material=Na0.34Ca0.66Al0.968Mg0.032Si2O6, property=ML-estimated P-wave velocity, value=7425 m/s